Provenance: each value below was estimated by a machine-learned model emulating the named method, and none was calculated or measured. Some random noise has been added.

Question: For a defect pair in Si (Fd-3m) with an extra Nb atom between lattice sites next to the Ti interstitial, what is the association energy (energy released on pairing, with all species neutral) in ML-HSE06? Answer: 1.0 eV.
Method: ML-HSE06; property: pair binding energy; structure: Ga occupying one Ge site directly beside the In-on-Ge substitution in germanium (remark: all defects neutral); value: 0.2 eV.
Applied to the O_i defect and a single Zr atom replacing Si in adjacent positions in the SiGe lattice (remark: all defects neutral), ML-HSE06 gives the pairwise binding energy as 1.26 eV.
For the 1NN complex of one Au atom in place of a host Si atom with interstitial Ag in silicon, we find the ML-HSE06 association energy (energy released on pairing, with all species neutral) to be 1.16 eV.
Entry for Nb at an interstitial site bound to a complex of one vacancy and two Sn on adjoining lattice sites in Ge (remark: all defects neutral): ML-HSE06 interstitial-to-cluster binding energy = about 2.1 eV.
If you need the total binding energy for a vacancy with one Si and two Bi on neighbouring lattice sites in germanium (remark: all defects neutral), ML-HSE06 gives about 2.9 eV.
The ML-HSE06 prediction for the trapping energy (energy released when the neutral cluster binds one more neutral interstitial) of a cluster of four N substituted next to a vacancy in Ge (Fd-3m) with the Na interstitial attached is 3.6 eV.
System: Cr at an interstitial site and a substitutional Mg atom side by side in Si (Fd-3m); functional: ML-HSE06; binding energy (energy released when two neutral defects form a neutral pair): 2.2 eV.
With ML-HSE06, the binding energy (energy released when two neutral defects form a neutral pair) for SiGe, ordered as zinc blende (the real alloy is random) containing substitutional Li on the Ge site and Ca occupying one Ge site as nearest neighbours is 2.8 eV.
Within ML-HSE06, the binding energy of the added interstitial for one Zn atom in an interstitial position bound to a vacant site bordered by four S in substitutional positions in Ge (Fd-3m) (remark: all defects neutral) comes to 1.97 eV.
Within the ML-HSE06 approximation, the neutral-interstitial binding energy for the complex formed when one Pd atom in an interstitial position joins a vacancy whose nearest neighbours include two Te in Ge (Fd-3m) takes the value 2.16 eV.
The ML-HSE06 data give the binding energy (drop in energy from two distant neutral defects to one neutral pair) for a pair of adjacent defects in SiGe, ordered as zinc blende (the real alloy is random) comprising the S-on-Ge substitution and one Na atom in an interstitial position as 0.7 eV.
Result for a pair of adjacent defects in SiGe (F-43m) comprising an extra Hf atom between lattice sites and a single S atom replacing Si, ML-HSE06 level, binding energy (energy released when two neutral defects form a neutral pair): about 2.07 eV.
According to ML-HSE06, the defect-pair binding energy for the 1NN complex of Ba at a site normally held by Si with the Ru_Ge substitutional defect in SiGe, ordered as zinc blende (the real alloy is random) (remark: all defects neutral) equals about 1.9 eV.
For the vacancy-dopant cluster AsV in Si with an extra Ag atom between lattice sites attached, the trap binding energy (last interstitial only, all species neutral, positive if trapped) at the ML-HSE06 level of theory is 4.42 eV.
The value we adopt for the ML-HSE06 pair binding energy (neutral charge states, negative if unbound) of Zr at a site normally held by Si paired with one La atom in place of a host Ge atom at nearest-neighbour distance in SiGe, ordered as zinc blende (the real alloy is random) is 2.28 eV.
With ML-HSE06, the sequential binding energy (energy with which the preformed neutral cluster holds one further neutral interstitial) for interstitial Co bound to a complex of one vacancy and three C on adjoining lattice sites in Ge is about 2.8 eV.
The table lists the ML-HSE06 pair stabilization energy (energy saved by combining two neutral defects into a neutral complex) for the first-neighbour pair formed by In substituting for Ge and a single Ru interstitial in SiGe (F-43m) as 1.4 eV.
